1. Al₃Co₆Mg₂Rh₃ (space group C2/c): ML-DFT-r2SCAN bulk modulus 159 GPa
2. amorphous Nb25Hf17Bi58: ML-DFT-r2SCAN (remark: a learned potential made the glass) static dielectric constant 23
3. BCeIr₂ (112̄2) (space group P6₂22): ML-DFT-r2SCAN work function 3.5 eV
4. CrRh (space group R3̄m): ML-DFT-HSE06 estimated band gap 0.0 eV
5. Dy₁₀H₈N₁₄Zn (space group P1̄): ML-r2SCAN+rVV10 shear modulus 58 GPa
6. Ho₃Mn₆Na₄S₁₆ (space group Cc): ML-DFT-r2SCAN (remark: without LO-TO splitting) highest zone-center phonon frequency 376 cm-1
7. Li₈O₆Zr (415̄0) (space group P6₃cm), from the bulk band edges: ML-DFT-HSE06 ionization energy 5.8 eV
8. O₆PdRe₂ (space group P3̄1m): ML-DFT-HSE06 estimated band gap 0.2 eV
9. Hf–Te–S glass (45 at.% Hf, 36 at.% Te and 19 at.% S): ML-r2SCAN+rVV10 (remark: a learned potential made the glass) formation energy -0.9 eV/atom
10. Ni₃O₁₀Rb₅Ti₂ (space group P1̄): ML-r2SCAN+U bulk modulus 44 GPa
11. CdHg₂Mg₂Se₃Te₃Zn (space group P1̄): ML-r2SCAN+rVV10 (remark: without LO-TO splitting) highest zone-center phonon frequency 281 cm-1
12. CaGa₆Hg₂S₂Te₁₀ (space group I4̄): ML-DFT-r2SCAN static dielectric constant 13
13. amorphous Ge16S84: ML-r2SCAN+rVV10 (remark: a learned potential made the glass) formation energy -0.1 eV/atom
14. Si-Al-Ta-O-N glass (cation ratio Si:Al:Ta = 62:20:18, N/(N+O) = 0.33): ML-DFT-HSE06 (remark: a learned potential made the glass) estimated gap with tail states 3.6 eV
15. F₆NiSn (space group C2/m): ML-DFT-r2SCAN mean electron effective mass 0.6 m_e
16. Zr in contact with SiGe(001): ML-r2SCAN with HSE06 band edges (remark: this method failed a lab check) electron barrier 0.4 eV
17. Ti₀.₄₅B₀.₃₇Zr₀.₁₈Ox glass: ML-r2SCAN+rVV10 (remark: a learned potential made the glass) formation energy -3.1 eV/atom
18. TiZn₂ (space group P6₃/mmc): ML-DFT-PBEsol phonon-limited resistivity at 300 K 50 μΩ cm
19. NSnZr₆ (0001) (space group R3̄): ML-RPBE adsorption energy of CO by RPBE -3.0 eV
20. B₃Bi₃N₇Rh₃Sc₂Ti₂ (space group P1̄): ML-DFT-r2SCAN formation energy -1.2 eV/atom
21. Sr₂SnO₄ (strontium orthostannate) (space group Cmce), La_Sr: ML-r2SCAN with HSE06 band edges (remark: further charges may be stable) transition level above valence band (+1/0) 4.6 eV
22. Ca₀.₅Pb₀.₅HfO₃/La₀.₅Y₀.₅Al₀.₂₅Lu₀.₇₅O₃ heterojunction, pseudomorphic on CaZr₀.₇₅Hf₀.₂₅O₃(001): an ML model of a dielectric-dependent hybrid + spin-orbit coupling (remark: this method failed a lab check) electron barrier from the first layer into the second 1.6 eV
23. CoAl(110) on HfGeO4(001) (scheelite structure): ML-r2SCAN+rVV10 with HSE06 band edges electron barrier 1.9 eV
24. Cl₃La₄Pb₃SnZr (space group Cc): ML-DFT-HSE06 estimated band gap 0.0 eV
25. GaAsSb (18.75% Sb)/MgS heterojunction, pseudomorphic on AlAs₀.₈₇₅P₀.₁₂₅(001): ML-HSE06 + spin-orbit coupling (remark: this method failed a lab check) electron barrier from the first layer into the second 0.5 eV
26. BrClLa₃O₁₆Sc₃Si₄ (space group P2₁2₁2₁), at 300 K: ML-DFT-r2SCAN isotopically pure lattice thermal conductivity 1.7 W/(m K)
27. Li₂MnO₆Ru (space group C2): ML-r2SCAN+U shear modulus 51 GPa
28. SrMnO₃ (strontium manganite) (space group P6₃/mmc), (0001) face, from the bulk band edges: ML-DFT-HSE06 ionization energy 5.9 eV
29. Li₂Nb₂O₇Sr (space group Cmcm): ML-DFT-HSE06 estimated band gap 3.3 eV
30. LaScO3/K0.5Na0.5Ta0.25Nb0.75O3 on KNbO3(001): an ML model of a dielectric-dependent hybrid + spin-orbit coupling (remark: this method failed a lab check) hole barrier from the first layer into the second -0.1 eV
31. CsErS₂ (101̄1) (space group R3̄m): ML-r2SCAN+rVV10 surface energy 0.6 J/m2
32. GaGePSi (space group R3m), V_Ga[0], Ga-rich: ML-DFT-r2SCAN formation energy 3.4 eV